Estimates for ideal, clean interfaces

* Ir (110) on an YOF (0001) substrate: surrogate r2SCAN+rVV10 (remark: this method failed a lab check: work of separation) ideal work of separation (W<sub>sep</sub>) 0.57 J m⁻²
* YOF (01-12) on an Y<sub>3</sub>TaO<sub>7</sub> (110) substrate: surrogate r2SCAN+rVV10 ideal work of separation (W<sub>sep</sub>) 2.12 J m⁻²
* Fm-3m NbN(100) on F-43m GaN(110): surrogate r2SCAN+rVV10 (remark: this method failed a lab check: work of separation) ideal work of separation (W<sub>sep</sub>) 2.23 J m⁻²
* TiAl<sub>3</sub> (001) on a KBiS<sub>2</sub> (11-20) substrate: surrogate r2SCAN+rVV10 (remark: this method failed a lab check: work of separation) ideal work of separation (W<sub>sep</sub>) 1.57 J m⁻²
* In (001) on a Te<sub>2</sub>O<sub>5</sub> (001) substrate: surrogate r2SCAN+rVV10 (remark: this method failed a lab check: work of separation) ideal work of separation (W<sub>sep</sub>) 0.84 J m⁻²
* LaZn<sub>5</sub> (0001) on a TiSb<sub>2</sub> (112) substrate: surrogate r2SCAN+rVV10 ideal work of separation (W<sub>sep</sub>) 2.07 J m⁻²
* CoPt (001) on a LaCuO<sub>2</sub> (01-12) substrate: surrogate r2SCAN+rVV10 (remark: this method failed a lab check: work of separation) ideal work of separation (W<sub>sep</sub>) 1.6 J m⁻²
* Cu (111) coating on zinc blende-type SiC (110): surrogate r2SCAN+rVV10 (remark: this method failed its lab check) separation work 2.83 J m⁻²
* LaH<sub>2</sub> (111) on a WB<sub>2</sub> (0001) substrate: surrogate r2SCAN+rVV10 ideal work of separation (W<sub>sep</sub>) 2.82 J m⁻²
* I4/mcm Zr2Ni(211) on Fm-3m Ca(100): surrogate r2SCAN+rVV10 ideal work of separation (W<sub>sep</sub>) 1.86 J m⁻²
* CuZn (110) coating on B-terminated MoB<sub>2</sub> (0001): surrogate r2SCAN+rVV10 (remark: this method has passed no lab check, and failed one on pairs that react) separation work 2.86 J m⁻²
* I4/mmm Ba4Sb2O(001) on Pbca HfO2(010): surrogate r2SCAN+rVV10 ideal work of separation (W<sub>sep</sub>) 0.99 J m⁻²
* Sc<sub>3</sub>InN (100) on a cubic NbN (100) substrate: surrogate r2SCAN+rVV10 ideal work of separation (W<sub>sep</sub>) 3.91 J m⁻²
* MoSi<sub>2</sub> (001) on a LaBi (100) substrate: surrogate r2SCAN+rVV10 ideal work of separation (W<sub>sep</sub>) 1.63 J m⁻²
* Ni(001) on YAlO3(010) (orthorhombic perovskite structure): surrogate r2SCAN+rVV10 (remark: this method failed a lab check: a work of adhesion's change between two substrates) separation work 2.31 J m⁻²
* LaCuO<sub>3</sub> (11-20) on a LaRh<sub>2</sub> (110) substrate: surrogate r2SCAN+rVV10 ideal work of separation (W<sub>sep</sub>) 4.14 J m⁻²